ML estimates for real and hypothetical materials:

Crystal; Symmetry; Theory; Position of the lowest plasmon resonance [eV]
MgHfReGa; Pmmm; ML-DFT-r2SCAN; 17.3
cubic Zr-Mg compound ZrMg3; Pm-3m; ML-DFT-r2SCAN; 12.8
cubic InAlHfY6Ca2; F-43m; ML-DFT-r2SCAN; 11.9
orthorhombic barium rhenium osmium oxide (Ba4Re4Os2O19); Pmma; ML-DFT-r2SCAN; 4.5